Estimates, from a fitted model

Columns: ML-estimated characteristic Debye temperature [kelvins]; ML-estimated volume per atom V₀ [Å³]
ReAgSe0.32O3.68, 187, 14.59
BaCu2Sn0.25Ge0.75S2Se2 [P3_221], 257, 23.4
Ta8Mo, 268, 17.82
ZnNbZr, 301, 18.50
TiVTaN3, 631, 9.84
CuTmC2, 420, 12.55
RhOs3, 459, 13.86
Zr0.97Ta0.03As1.58Se0.39, 353, 19.39